These calculated values have been blurred a little, so none is exact

## rutile TiO2 (P42/mnm), vacancy of Ti next to interstitial H
approximate HSE06 hybrid DFT results
remark: sensitive to the host's soft mode; the host may rearrange around v_Ti–H_i(+1); the host may rearrange around v_Ti(0)
pairing energy (Va_Ti^{0} + H_i^{+} ⇌ (Va_Ti-H_i)^{+}, > 0 is attractive): 0.05 eV